Estimates, from a fitted model

ML-estimated ε_0
LiNbCoO₄ (lithium niobium cobalt oxide) | 16.3
KNiS₂ (potassium nickel sulfide) | 9.4
Ba₂Yb₀.₉₄Gd₀.₀₆NbCe₀.₀₁₈O₆.₀₃₆ | 34.5
CsPS₃ | 6.8
BaGe3HfO9 (P-6c2) | 9.2
AuClS (Pbcm) | 7.8
LuNO₄ | 7.8
Sr₂GaSbO₆ | 17.1